Values estimated by a neural network for known or invented materials (not simulated directly):

Q: What does ML-r2SCAN+D4 give for Y2PPo (space group I41/amd)?
A: The predicted band gap is 0.00 eV.

Q: What does ML-r2SCAN give for orthorhombic RbCu$_{2}$CrS$_{4}$ (space group #40)?
A: The predicted band gap is 0.00 eV.